These calculated values have been blurred a little, so none is exact

Formula, System, Theory, Binding energy (positive if they attract) (Fermi level at mid-gap) [eV]
monoclinic gallium oxide, S_O–Zr_Ga pair, approximate HSE06, -0.33